Estimates, from a fitted model

ML-estimated Young's modulus [GPa]
Ti0.07Ta0.93C | 516
Bi13Ca | 34.9
Ta4BC3 | 494
Eu3NbO7 | 176
Ca0.4Tm0.6 | 34.7
SrSm2Ga2O7 | 206
CoO3 (Im-3, no. 204) | 98
AlPMo | 260
SbCoPt | 133
Al2.9285Ni1.8446Pt0.205Fe0.022 | 233
Mo5SiSn2 | 252
DyIrGe | 179
Cd1.8Hg1.2O1.1 | 36.4
Fe0.97Ni0.03 | 198
Gd0.5Sm0.5Mn2Ge2 | 144
MoZrTi | 105
Nb2Ge0.4As0.6C | 293
Zr2Ti3Pt | 121
ZrNbTaTiVC5 | 463
Ta0.54Fe0.24Cd0.06Al0.16 | 243
Si2Zr3C2N3 | 345
Hf0.3Nb0.7B2 (P6/mmm, no. 191) | 548
Hf0.2Ti1.8V8C9N (Fm-3m, no. 225) | 424
Ba0.42Ni4Sb4.68Sn7.32 | 109
Ni3NCl (Pm-3m, no. 221) | 120
TaNbV | 135
Ba2B5BrO9 | 79
Ti3InC (Pm-3m) | 223
YbAlS3 | 76
Zr2V2C3N | 403
F | 8.9
EuAl3Ca2O8 | 135